These calculated values have been blurred a little, so none is exact

compound; system; theory; 0/-1 charge-state transition energy above the VBM [eV]
monoclinic HfO2; W on Hf's site; approximate HSE06; 4.92